Properties predicted by machine learning for possibly hypothetical materials.

Formula  Symmetry  Method  Hole density-of-states effective mass [mₑ]
GdBiO4  P21/c  ML-r2SCAN  7.1